Source of all values: a machine-learned model estimating the named method's output, not calculations or measurements. Some random noise has been added.

If you need the binding energy (positive if they attract) (between neutral defects) for the Hfᵢ-Nᵢ associate in Si, surrogate DFT-HSE06 gives 2.32 eV.
The surrogate DFT-HSE06 result for the binding energy (positive if they attract) (between neutral defects) of interstitial Fe next to interstitial Zn in zinc-blende SiGe (F-43m, an ordered alloy) is 1.20 eV.
Within surrogate DFT-HSE06, the binding energy (positive means attraction) for neutral pair from neutral constituents for scandium replacing silicon neighboring palladium in an interstitial position (Sc(Si)–Pdᵢ) in zincblende Si₀.₅Ge₀.₅ (F4̄3m, cubic, long-range-ordered alloy) comes to 2.1 eV.
In the surrogate DFT-HSE06 description of the gold–boron complex (Au_Si–B_i) in diamond cubic elemental silicon, the binding energy for neutral defects (positive means attraction) is 2.18 eV.
The surrogate DFT-HSE06 data give the binding energy of the complex for neutral pair from neutral constituents (positive = bound) for an interstitial Nb atom next to a substitutional Pt impurity (Nb_i–Pt_Ge) in diamond-cubic Ge as about 1.9 eV.
If you need the E_bind for neutral defects (positive if bound) for the (Fe_i–Cu_i) defect complex in α-Ge, surrogate DFT-HSE06 gives 0.6 eV.
If you need the association energy (neutral pair from neutral constituents, positive means attraction) for Al on Ge's site next to Mn on Ge's site in zinc-blende SiGe (F-43m, an ordered alloy), surrogate DFT-HSE06 gives 0.2 eV.
For reference, the surrogate DFT-HSE06 binding energy (positive if they attract) (between neutral defects) for the complex formed by a hafnium substitutional on silicon and a beryllium substitutional on germanium (Hf_Si–Be_Ge) in zinc-blende SiGe (F-43m, no. 216, ordered alloy) is 1.2 eV.
For a complex of Mg replacing Si and H replacing Si (MgSi–HSi) in zinc-blende GeSi (F-43m, No. 216, ordered mixed crystal), the pairing energy (positive if bound) for neutral defects expected from surrogate DFT-HSE06 is 1.2 eV.
[surrogate DFT-HSE06] The binding energy E_b for neutral pair from neutral constituents (isolated defects minus complex) for a W–Cu defect pair (Wᵢ–Cuᵢ) in diamond-cubic Ge is about 0.8 eV.
Modelling fluorine at an interstitial site complexed with sodium at an interstitial site in zinc-blende SiGe (#216, compositionally ordered alloy) with surrogate DFT-HSE06, one finds that the binding energy (positive if they attract) (between neutral defects) is about 1.2 eV.
Entry for F on Ge's site next to Nb on Ge's site in diamond-cubic Ge (Fd-3m): surrogate DFT-HSE06 association energy (energy cost of separating the pair) for neutral pair from neutral constituents = about 2.09 eV.
